Estimates for ideal, clean interfaces

ML-predicted r2SCAN+rVV10 run on I4/mmm Hf3Te2(001) on F-43m CdS(100) (remark: this method failed a lab check: work of separation) finished: W_sep = 0.32 J/m²
ML-predicted r2SCAN+rVV10 run on dititanium oxide (0001) on a Pd2B(010) substrate finished: W_sep = 4.32 J/m²
ML-predicted r2SCAN+rVV10 run on calcium tungstate (001) on a zinc-blende boron nitride (110) substrate finished: W_sep = 1.09 J/m²
ML-predicted r2SCAN+rVV10 run on terbium vanadate (110) on a ruthenium diarsenide (010) substrate finished: W_sep = 0.95 J/m²
ML-predicted r2SCAN+rVV10 run on LaMg(111) on a strontium zinc oxide (001) substrate (remark: this method failed a lab check: work of separation) finished: W_sep = 1.5 J/m²
ML-predicted r2SCAN+rVV10 run on mercuric fluoride (111) on a gallium arsenide (111)A substrate finished: W_sep = 2.07 J/m²
ML-predicted r2SCAN+rVV10 run on cobalt distannide (110) on a scandium monoselenide (100) substrate finished: W_sep = 1.22 J/m²
ML-predicted r2SCAN+rVV10 run on IrGe4(10-11) on a CaTi2O4(001) substrate finished: W_sep = 1.64 J/m²
ML-predicted r2SCAN+rVV10 run on SrGa4(112) on a lithium(100) substrate finished: W_sep = 1.3 J/m²
ML-predicted r2SCAN+rVV10 run on Fm-3m ErAs(100) on Cmcm SrSn(111) finished: W_sep = 0.87 J/m²
ML-predicted r2SCAN+rVV10 run on Fm-3m PbS(110) on F-43m AlP(100) finished: W_sep = 0.96 J/m²
ML-predicted r2SCAN+rVV10 run on Ti3O(10-10) on a germanium difluoride (101) substrate (remark: this method failed a lab check: work of separation) finished: W_sep = 2.8 J/m²
ML-predicted r2SCAN+rVV10 run on tantalum diantimonide (20-1) on a Ta3Al2C(100) substrate finished: W_sep = 2.22 J/m²
ML-predicted r2SCAN+rVV10 run on LaNi2(111) on a lithium sulfide (111) substrate (remark: this method failed a lab check: work of separation) finished: W_sep = 0.76 J/m²
ML-predicted r2SCAN+rVV10 run on tantalum disilicide (10-11) on a neodymium niobate (010) substrate (remark: this method failed a lab check: work of separation) finished: W_sep = 1.14 J/m²
ML-predicted r2SCAN+rVV10 run on nickel disilicide (111) on a cobalt aluminate (110) substrate (remark: this method failed a lab check: work of separation) finished: W_sep = 1.46 J/m²